Machine-learning estimates, not calculations

[ML-predicted HSE06] sinoite (Si2N2O), Al-on-Si substitution directly beside Lu at a site normally held by Si: binding energy when E_F lies at the valence band's top = 0.6 eV
[ML-predicted HSE06] Cu2O (Pn-3m), Mg on Cu's site next to Mn on Cu's site: binding energy of the 0 complex = 0.48 eV
[surrogate HSE06] monoclinic HfO2, Nb on the Hf sublattice as a nearest neighbour of a single B atom replacing Hf: binding energy of the complex formed via B_Hf(0) + Nb_Hf(+1) → B_Hf–Nb_Hf(+1) = 0.35 eV
[surrogate HSE06] hexagonal La2O3, Hf atom occupying a La site next to I substituting for O: binding energy (positive if they attract) (Hf_La(+1) + I_O(-1) → Hf_La–I_O(0)) = 1.09 eV
[ML-estimated HSE06] cubic Sc2O3 (Ia-3), Be_Sc-V_O complex: binding energy (positive if they attract) (between neutral defects) = 4.01 eV
[estimated HSE06] zinc-blende AlAs (F-43m), Si at a site normally held by Al as a nearest neighbour of a single Cr interstitial: binding energy of the pair in charge state +1 = 0.23 eV
[estimated HSE06] alpha-GaN, interstitial C paired with one In atom in place of a host Ga atom at nearest-neighbour distance: complex binding energy, In_Ga(0) + C_i(0) → In_Ga–C_i(0) = 0.06 eV
[ML-estimated HSE06] alpha-SnO (P4/nmm), Ga substituting for Sn next to S at an O site: binding energy (positive if they attract) (between neutral defects) = 0.27 eV
[estimated HSE06] molybdenite (MoS2) (P63/mmc), Nb on Mo's site next to interstitial Li: binding energy (positive if they attract) (Nb_Mo(-1) + Li_i(+1) → Nb_Mo–Li_i(0)) = 0.37 eV
[ML-predicted HSE06] m-ZrO2, substitutional N on the O site next to a single Ni interstitial: reaction energy gain for N_O(-1) + Ni_i(+2) → N_O–Ni_i(+1) = 1.16 eV
[ML-HSE06] HfZrO4 (Pc), B on Hf's site next to Be on Hf's site, an ordered alloy: neutral binding energy = 1.47 eV
[ML-estimated HSE06] 4H-SiC (P63mc), complex of the F_i defect and the In_C substitutional defect at nearest-neighbour separation: binding energy in the neutral charge state = 2.54 eV